K2CaBr4 (space group Pmmn) was studied in ML-r2SCAN+rVV10, where its modulus of elasticity in tension equals 21.4 GPa.

RbBe2RhF8 (space group R-3m) was studied in ML-r2SCAN shifted to the HSE06 gap, where its α_dir(589 nm) equals 0.0 per μm.

KHoMo2O8 (space group C2/c) was studied in ML-DFT-r2SCAN, where its me* (DOS) equals 6.1 m_e.

Within ML-DFT-r2SCAN, CuAgAl (space group Cm) is found to have an imaginary part of the dielectric constant due to interband transitions at 2 eV of 14.9.

Within ML-DFT-r2SCAN, Li2Hf3Zn2Ga2Cu30 (space group P1) is found to have a 700–1350 nm absorption cross section per volume of a sphere in water in the small-particle limit of 3.54 μm²/μm³.

trigonal Sb2Te(0001)/orthorhombic BeAl2O4(010) was studied in ML-r2SCAN+rVV10, where its closest atomic contact across the interface equals 2.93 angstrom.

Within ML-r2SCAN with spin–orbit coupling, C18H14OAs2 (space group P-1) is found to have a CB spin splitting of 0.0 meV.

Ca10Si17 (space group Cmme) was studied in ML-DFT-r2SCAN, where its bulk modulus under hydrostatic loading equals 59 GPa.

cubic CaS(100) on a cubic LaN(100) substrate was studied in ML-r2SCAN+rVV10 with HSE06 band edges, where its conduction band discontinuity ΔEc (positive if higher in the film) equals 1.35 eV.

Ca3In3Ga5Pd (space group P2/m) was studied in ML-DFT-r2SCAN, where its C33 equals 94 GPa.

Within ML-DFT-r2SCAN, Rb2HTeSO5F3 (space group P21/c) is found to have a C13 of 16 GPa.

Within ML-r2SCAN and HSE06, Na3La(CO3)3 (space group Ama2) is found to have a largest longitudinal piezoelectric voltage constant of 61 mV m/N.